K2Cu2USe4 in #12 by ML-r2SCAN+rVV10 → hole eff. mass 1.47 m_e
Ac2Y6TeS3O8 in #36 by ML-r2SCAN → hole eff. mass 0.92 m_e